Estimated by a model fitted to DFT

crystal & functional & work per unit area to separate the interface into two free surfaces [J m-2] \\
\hline
Immm V3B4(112) on Pnma PtSi(101) & ML-estimated r²SCAN+rVV10 & 3.2 \\